Estimates, from a fitted model

ML-estimated bandgap [eV]:
CoCu₂SbIO₄: 2.09
Ba₅TiSi₂Ir₃O₁₇: 0.84
K₂Co(SO₃)₂: 3.76
CsTi₀.₅₇W₁.₄₃O₆: 3.34
K₄Al₄Si₃.₈Bi₁₅.₂: 0.36
BiTc₂AgSO₅: 1.13
Rb₃SnSbSe₇: 1.63
Ba3Hf2Mg3P8O30: 7.07
Ca₃Co₂Si₃O₁₂: 3.25
As₂Se₅: 1.80
Na₂Zn₃Si₂S₈: 3.72
Ca₂PBiO₅: 3.37
TbCsAs₄O₁₂: 4.55
CdErSe3Tl: 1.78
Sr₃TmAs₀.₀₉P₂.₉₁O₁₂: 6.76
ScAu₀.₀₂Ag₀.₉₈Se₂: 1.32